Rough figures, taken from calculations and perturbed at random

The Zr_Sc-V_O pair in bixbyite Sc2O3 was studied in approximate HSE06, where its binding energy (positive if they attract) (Zr_Sc(+1) + v_O(+2) → Zr_Sc–v_O(+3)) equals -0.91 eV.
Within approximate HSE06, Ge substituting for Y and F substituting for O on neighbouring sites in cubic Y2O3 [Ia-3] is found to have a binding energy (positive if they attract) (F_O(-1) + Ge_Y(-1) → F_O–Ge_Y(-2)) of 1.54 eV.
Within approximate r2SCAN, interstitially diffusing Si, q = 0 in AlAs (zinc-blende) (remark: At the highest saddle the closed shell isn't the lowest electronic state; If the spin changes on the way, to 2 unpaired electrons, the barrier in r2SCAN could be as low as 0.52 eV) is found to have a migration barrier (in all three dimensions) of 0.25 eV.
Hf on the Al sublattice directly beside one Be atom in place of a host Al atom in wurtzite AlN was studied in approximate HSE06, where its E_C − ε(+1/0) equals 5.16 eV.
Within approximate HSE06, a complex of a vacancy on the O sublattice and one Hf atom in place of a host Al atom at nearest-neighbour separation in θ-Al2O3 is found to have a ε(0/-1) referenced to the valence band edge of 5.51 eV.
Substitutional S on the C site as a nearest neighbour of the B_C substitutional defect in diamond (C) was studied in approximate HSE06, where its ε(+1/0) referenced to the valence band edge equals 3.79 eV.
Within approximate HSE06, N on C's site next to O on C's site in 3C-SiC is found to have a fixed-charge binding energy (q = +2) of -0.51 eV.
The 1NN complex of a single N atom replacing Si with interstitial F in silicon was studied in approximate HSE06, where its binding energy (positive if they attract) (N_Si(-1) + F_i(+1) → N_Si–F_i(0)) equals 2.19 eV.
Ti on Hf's site next to Y on Zr's site in Hf0.5Zr0.5O2 in hafnia's polar orthorhombic form, with Hf and Zr in alternate (001) planes was studied in approximate HSE06, where its transition level above valence band (0/-1) equals 0.27 eV.
A complex of magnesium substituting for aluminum and nitrogen substituting for oxygen in rhombohedral LaAlO3 was studied in approximate HSE06 (remark: Mg_Al–N_O(+1) has rearranged away from the named sites; the host may rearrange around Mg_Al–N_O(+1)), where its location of ε(+1/-1) above the valence band edge equals 1.2 eV.
Within approximate HSE06, a hydrogen atom at an interstitial site beside beryllium in place of one gallium atom in β-Ga2O3 [C2/m] is found to have a complex binding energy with E_F at the host's own trapped hole's level of -0.13 eV.
Within approximate HSE06, F replacing an O atom next to Ge in place of one Si atom in quartz (SiO2) [P3221] is found to have a (0/-1) level measured from the valence band maximum of 4.47 eV.
Al on Ti's site next to Mg on Ti's site in anatase TiO2 was studied in approximate HSE06 (remark: the host may rearrange around Al_Ti–Mg_Ti(+1); a lower state of Al_Ti–Mg_Ti(+1) may be missing; the host may rearrange around Mg_Ti(+1)), where its reaction energy gain for Al_Ti(0) + Mg_Ti(+1) → Al_Ti–Mg_Ti(+1) equals 1.49 eV.
The first-neighbour pair formed by La substituting for Hf and Ta substituting for Hf in HfO2 [Pca21] was studied in approximate HSE06 (remark: some electrons of La_Hf–Ta_Hf(-5) may be the host's own; La_Hf–Ta_Hf(-5) may not be converged; some electrons of Ta_Hf(-4) may be the host's own), where its fixed-charge binding energy (q = -5) equals -0.37 eV.
Within approximate HSE06, substitutional Cl on the O site as a nearest neighbour of Na occupying one Zn site in zincite (ZnO) (remark: a level of Na_Zn may be missing) is found to have a binding energy in the neutral charge state of 2.76 eV.
Within approximate HSE06, the N vacancy directly beside a single C atom replacing Si in β-Si3N4 (remark: C_Si–v_N can rearrange into a lower defect) is found to have a neutral complex dissociation energy of 1.8 eV.
Mg on Zr's site next to N on O's site in monoclinic ZrO2 was studied in approximate HSE06, where its ε(+3/+2) − E_V equals 1.16 eV.
Within approximate HSE06, the S_Ge-Si_Ge pair in diamond-cubic Ge [Fd-3m] is found to have a +2/+1 thermodynamic level (from VBM) of -0.25 eV.
Within approximate HSE06, a complex of a B vacancy and a missing N atom in cubic BN (remark: v_B(-3) may not be converged; v_N can rearrange into a lower defect) is found to have a binding energy at E_F = the conduction band's bottom of 1.86 eV.
A single In atom replacing Ga as a nearest neighbour of one N atom in place of a host As atom in ZB GaAs was studied in approximate HSE06, where its binding energy at E_F = the conduction band's bottom equals 0.42 eV.
An antimony vacancy in zinc-blende GaSb was studied in approximate HSE06 (remark: v_Sb can rearrange into a lower defect; at or just beyond a band edge in HSE06), where its location of ε(+3/+1) above the valence band edge equals 0.13 eV.
Interstitial O next to interstitial O in InGaZnO4 [P2/m] (an ordered alloy) was studied in approximate HSE06, where its neutral binding energy equals -0.19 eV.
A nearest-neighbor pair of a missing Mo atom and a vacant Mo site in 2H-MoS2 [P63/mmc] was studied in approximate HSE06 (remark: v_Mo–v_Mo(-3) may not be converged; v_Mo–v_Mo can rearrange into a lower defect; v_Mo(-3) may not be converged), where its binding energy (positive if they attract) (Fermi level at the conduction band's bottom) equals 1.3 eV.
Al at a Si site next to Y on the Zr site in zircon-type ZrSiO4 was studied in approximate HSE06, where its transition level above valence band (0/-1) equals 0.69 eV.
A complex of a C_N substitution and germanium replacing a gallium atom in alpha-GaN was studied in approximate HSE06, where its +1/0 charge-state transition energy above the VBM equals -0.2 eV.
Within approximate HSE06, interstitial Ga atoms with charge +3 in ZnS [F-43m] (zinc-blende) is found to have a migration barrier (in all three dimensions) of 2.6 eV.
Substitutional P on the Si sublattice paired with a H atom at an interstitial site in HfSiO4 [I41/amd] was studied in approximate HSE06, where its charge-conserving binding energy for P_Si(+1) + H_i(-1) → P_Si–H_i(0) equals 0.61 eV.
Ti-site Pt with an adjacent Ti vacancy in Ti (hcp) was studied in approximate r2SCAN, where its migration barrier (within the (0 0 1) plane) equals 0.99 eV.
Within approximate HSE06, a single Hf atom replacing In with the Hf_In substitutional defect as its nearest neighbour in bixbyite In2O3 is found to have a neutral-state association energy of -0.08 eV.
Within approximate HSE06, the Mo_W substitutional defect and a single H interstitial on neighbouring sites in 2H-WSe2 is found to have a charge-neutral pair binding energy of 0.37 eV.
Within approximate HSE06, mobile interstitial Au [+3] in orthorhombic YF3 is found to have an activation energy for migration (in all three dimensions) of 1.6 eV.
A nitrogen atom occupying a selenium site paired with a hydrogen interstitial in zinc-blende ZnSe [F-43m] was studied in approximate HSE06, where its binding energy (positive if they attract) (N_Se(-1) + H_i(+1) → N_Se–H_i(0)) equals 2.28 eV.